1. intermetallic NiSr₂(101̄3) surface (space group P3̄m1, trigonal): ML-RPBE adsorption energy of H by RPBE -0.53 eV
2. cobalt rhodium germanide CoRhGe (space group Cmcm, orthorhombic), (001) surface: ML-r2SCAN adsorption energy of S by r2SCAN -1.63 eV
3. Gd2Ni3Si (space group P63/mmc), (10-10) surface: an ML model of the study of adsorption in HSE06 (starting from r²SCAN's structures) adsorption energy of O by HSE06 -2.56 eV
4. intermetallic Zr₆Co₇Mg₁₆(111) surface (space group Fm3̄m, cubic): ML-RPBE adsorption energy of H by RPBE -0.90 eV
5. Zr4Sc21U3TeO12 (space group Cm), (001) surface: an ML model of the study of adsorption in HSE06+D4 (starting from r²SCAN's structures) adsorption energy of N by HSE06+D4 -2.99 eV
6. Y5IrBi2 (space group Pnma), (140) surface: ML-r2SCAN adsorption energy of CO by r2SCAN -2.56 eV
7. calcium hafnium nitride CaHf₂N₃ (space group Fddd, orthorhombic), (115) surface: ML-RPBE adsorption energy of N by RPBE 0.76 eV
8. copper nickel arsenide Cu₄Ni₃As₅ (space group Im3̄m, cubic), (100) surface: ML-r2SCAN adsorption energy of S by r2SCAN -0.62 eV
9. hafnium scandium nitride HfScN₂ (space group R3̄m, rhombohedral), (101̄4) surface: ML-RPBE adsorption energy of O by RPBE -0.39 eV
10. ordered GaSb₀.₅As₀.₅(110) surface (space group I4̄2d, tetragonal): an ML model of the study of adsorption in HSE06 (starting from r²SCAN+rVV10's structures) adsorption energy of O by HSE06 0.98 eV
11. Pd15Cu4Ga (space group P4/mmm), (100) surface: ML-RPBE adsorption energy of H by RPBE -0.35 eV
12. intermetallic VCoAl₂(112) surface (space group P4/mmm, tetragonal): an ML model of the study of adsorption in HSE06 (starting from r²SCAN's structures) adsorption energy of OH by HSE06 -1.40 eV